formula	symmetry	functional	onset of direct absorption at 10 per μm [eV]
barium calcium aluminum phosphide (Ba2CaAl2P4)	C2/m, No. 12	ML-r²SCAN+rVV10 shifted to the HSE06 gap	2.5